Estimated by a model fitted to DFT

At the ML-predicted HSE level, a pair made of Al on the Hf site and Cu in an interstitial position in monoclinic hafnium oxide shows an Eb for (Al_{Hf}–Cu_{i})• from Al_{Hf}′ + Cu_{i}•• (positive = bound) of 1.53 eV.